## MgSnBi2S5 (P4mm)
ML-r2SCAN+rVV10 results
cohesive energy: 3.53 eV/atom

## Fe$_8$Ga (P-3m1, no. 164)
ML-DFT (r2SCAN) results
cohesive energy: 4.52 eV/atom